Pb(001) on Y₂SiO₅(1̄11) (X2 oxyorthosilicate type) by ML-r²SCAN+rVV10 with HSE06 band edges → n-SBH 2.97 eV
monolayer PtS2 on Au(111) by ML-r²SCAN+rVV10 → energy per unit area to separate the interface into unrelaxed slabs 0.74 J/m²
Ba7Mn(AlO3)6 [R-3] by ML-r²SCAN+U (remark: without LO-TO splitting) → highest Γ-point phonon frequency 881 cm^-1
cubic ZnS(110)/cubic In₂O₃(100) heterostructure, fit 2 by ML-r²SCAN+rVV10 with HSE06 band edges → VBO (ZnS relative to In₂O₃) 1.34 eV
Sc₂Be₃ZnTe₆Se₂ [I4/mmm, no. 139] by ML-r2SCAN → ΔHf -0.77 eV/atom
HgSi₃HBr [P2₁/m, no. 11] by ML-HSE06 → ΔHf -0.16 eV/atom
face-centered cubic Pt(100) on a cubic PbF₂(111) substrate by ML-r²SCAN+rVV10 with HSE06 band edges (remark: this method failed a lab check) → n-SBH 3.06 eV
1L-ZrS₂ on a Hf(0001) electrode by ML-r²SCAN+rVV10 → energy per unit area to separate the interface into unrelaxed slabs 3.24 J/m²
Sc₄PtIn [F4̄3m, no. 216], neutral In vacancy (VIn), In-rich by ML-r2SCAN → formation energy E_f 2.66 eV
Cu [Fm-3m], dilute Ba solute by ML-r2SCAN → E_sol relative to the pure solute element 4.31 eV
Hf₁₀ScTa₇N₂₆ [P4̄2₁c, no. 114] by ML-r²SCAN, quasi-harmonic to first order → αV/3 at 300 K (r2SCAN) 8.0 ppm/K
NaSn2MoF8 [P-1], (010) surface, from the bulk band edges by ML-HSE06 → ionization energy 5.67 eV
MgSr₅Fe₂In₂O₁₂ [Amm2, no. 38], (001) slab by ML-r²SCAN+U → ionization energy 4.39 eV
CeSb₃S₆ [P2₁/m, no. 11], (111) slab, from the bulk band edges by ML-r²SCAN+rVV10 → ionization energy 4.71 eV
InTmAl₂O₆ [C2/c, no. 15] by ML-GW (G₀W₀@r²SCAN) (remark: 4f levels left out) → predicted E_gap 5.65 eV
a-B₂O₃–SiO₂–Ga₂O₃ (32.6 mol% B₂O₃, 48.5 mol% SiO₂, 18.9 mol% Ga₂O₃) by ML-r²SCAN+rVV10 (remark: a learned potential made the glass) → formation energy relative to the pure elements -2.51 eV/atom
amorphous Ho2Ca2O5 on Si by ML-r²SCAN with hybrid band edges (remark: a learned potential made the glass; this method failed a lab check; 4f levels left out) → CBO (Ho₂Ca₂O₅ relative to Si) 1.34 eV
a-Sc₂O₃–SiO₂–Al₂O₃–TiO₂ (29.2 mol% Sc₂O₃, 42.3 mol% SiO₂, 16.8 mol% Al₂O₃, 11.7 mol% TiO₂) by ML-HSE06 (remark: a learned potential made the glass) → predicted band gap including tail states 4.83 eV
TlCr₃Mo₄O₁₉ [Pna2₁, no. 33] by ML-r²SCAN+U and HSE06 → ε(0) 11.6
MgSn₂O₅ [P1̄, no. 2], Zn substitutional on Mg (ZnMg) by ML-HSE06 (remark: further charges may be stable) → (1+/0) thermodynamic transition level above the valence band edge 0.75 eV
Pt₃Sn(111) on Si-ended La₂SiO₅(010) (X1 oxyorthosilicate type) by ML-r²SCAN+rVV10 with HSE06 band edges → n-SBH 2.92 eV
1L-SnSe on a RuO₂(110) electrode by ML-r²SCAN+rVV10 → energy per unit area to separate the interface into unrelaxed slabs 1.81 J/m²
Ac₂ZnMnO₆ [C2/m, no. 12] by ML-r²SCAN+U → predicted E_gap 2.20 eV
Dy5Mo(BO3)6 [P-1], (110) surface, from the bulk band edges by ML-HSE06 (remark: 4f levels left out) → ionization energy 5.36 eV
Pnma BaCO3(101) on Fm-3m SrSe(100) by ML-r²SCAN+rVV10 (remark: this method failed a lab check) → separation work 0.52 J/m²
zircon-type ThSiO₄(100)/hexagonal CdSe(101̄0) heterostructure by ML-r²SCAN+rVV10 with HSE06 band edges → VBO (ThSiO₄ relative to CdSe) -2.59 eV
Cs₂KCrH₆ [P3̄m1, no. 164] by ML-r2SCAN → me* 1.17 mₑ
iridium [Fm3̄m, no. 225], single palladium impurity atom by ML-r2SCAN → E_sol relative to the pure solute element 0.63 eV
Sc₆In₄N₄O [C2/m, no. 12] by ML-r2SCAN → predicted E_gap 0.00 eV
amorphous SiO₂/HfO₂ stack with an oxide layer whose cations are 75% strontium and 25% barium by ML-r2SCAN (remark: a learned potential made the glass; this method failed a lab check; the HfO2 is largely crystalline) → gate threshold voltage shift -1.231 V
LaFeRh [P4̄2₁m, no. 113] by ML-r2SCAN → predicted E_gap 0.00 eV
junction between PbTiO₃ and Ba₀.₅Sr₀.₅Hf₀.₂₅Ti₀.₇₅O₃, (001) orientation, at the in-plane lattice constant of SrTiO₃ by an ML model of a dielectric-dependent hybrid + spin-orbit coupling (remark: this method failed a lab check) → CBO (Ba₀.₅Sr₀.₅Hf₀.₂₅Ti₀.₇₅O₃ relative to PbTiO₃) 0.06 eV